Calculated results with some random noise added

Compound	Space group	System	Functional	Remark	Result
zinc-blende InP	F-43m	Si in place of one In atom next to the P vacancy	approximate HSE06	-	ε(+3/+2) above the valence band maximum -0.3 eV
m-HfO2	-	C on O's site next to Nb on Hf's site	approximate HSE06	C_O–Nb_Hf(+5) may not be converged	transition level above valence band (+5/+4) 2.45 eV
zinc-blende BAs	-	Si atom at an interstitial site in the +2 charge state	approximate HSE06	In r2SCAN a form with the displaced host atom further from the guest, or the host further rearranged, lies up to 0.8 eV below the lowest compact form	migration enthalpy (in all three dimensions) 1.65 eV
HfZrO4	Pc	La on Zr's site next to La on Zr's site, an ordered alloy	approximate HSE06	-	binding energy (positive if they attract) (La_Zr(-1) + La_Zr(-1) → La_Zr–La_Zr(-2)) 0.25 eV
β-Ga2O3	-	Be at a site normally held by Ga directly beside the Be_Ga substitutional defect	approximate HSE06	the host may rearrange around Be_Ga–Be_Ga(+1)	transition level above valence band (+1/0) 0.82 eV
wurtzite BeO	P63mc	F in place of one O atom next to a vacancy on the O site	approximate HSE06	-	binding energy (Fermi level at mid-gap) -0.01 eV
4H-SiC	P63mc	F interstitial paired with a vanadium-on-Si substitution	approximate hybrid DFT (HSE06)	-	(+/0) charge transition level below the CBM 2.43 eV
SiO2	P3221	interstitial Na atom [+1], α-quartz	approximate r2SCAN	-	hopping barrier for long-range diffusion (along [0 0 1]) 0.24 eV